Neural-network predictions for real and hypothetical materials

[ML-r²SCAN] HgInAlS4 (space group I-4), at 300 K: lattice thermal conductivity κ_l in the absence of isotopic disorder = 2.0 W m⁻¹ K⁻¹
[ML-r²SCAN] YDyO3 (space group P-1, No. 2): mean κ_lat at 300 K with no phonon–isotope scattering (r2SCAN phonon BTE) = 5 W m⁻¹ K⁻¹
[ML-r²SCAN] Cd5Te4S (space group I-4, No. 82), temperature: 300: mean κ_lat at 300 K with no phonon–isotope scattering (r2SCAN phonon BTE) = 4 W m⁻¹ K⁻¹
[ML-r2SCAN+rVV10] Al2ScLaSi2Te2 (space group P-1, No. 2): mean κ_lat at 300 K with no phonon–isotope scattering (r2SCAN phonon BTE) = 4 W m⁻¹ K⁻¹
[ML-r²SCAN] Au2CdO4 (space group I41/a), at 300 K: lattice thermal conductivity κ_l in the absence of isotopic disorder = 8 W m⁻¹ K⁻¹
[ML-r2SCAN+U] VMgCa2Ge3O10 (space group P-1, No. 2), at a temperature of 300 K: lattice thermal conductivity κ_l in the absence of isotopic disorder = 5 W m⁻¹ K⁻¹
[ML-r²SCAN] Ga2Ge6Se3S6 (space group P2_1/m, No. 11), at a temperature of 300 K: lattice thermal conductivity κ_l in the absence of isotopic disorder = 2.6 W m⁻¹ K⁻¹
[ML-r2SCAN+rVV10] Y3BiS6 (space group P2_1/m, No. 11): mean κ_lat at 300 K with no phonon–isotope scattering (r2SCAN phonon BTE) = 1.3 W m⁻¹ K⁻¹
[ML-r2SCAN+rVV10] HgGePS (space group P2_1/m, No. 11): mean κ_lat at 300 K with no phonon–isotope scattering (r2SCAN phonon BTE) = 1.7 W m⁻¹ K⁻¹
[ML-r2SCAN+U] Ag3Zn4Mn2K3F18 (space group P4_2/m, No. 84), at a temperature of 300 K: lattice thermal conductivity κ_l in the absence of isotopic disorder = 1.1 W m⁻¹ K⁻¹
[ML-r2SCAN+rVV10] AgBaSeF (space group P-1, No. 2): mean κ_lat at 300 K with no phonon–isotope scattering (r2SCAN phonon BTE) = 0.9 W m⁻¹ K⁻¹
[ML-r²SCAN] Sc2S3 (space group P-1, No. 2), at a temperature of 300 K: lattice thermal conductivity κ_l in the absence of isotopic disorder = 5 W m⁻¹ K⁻¹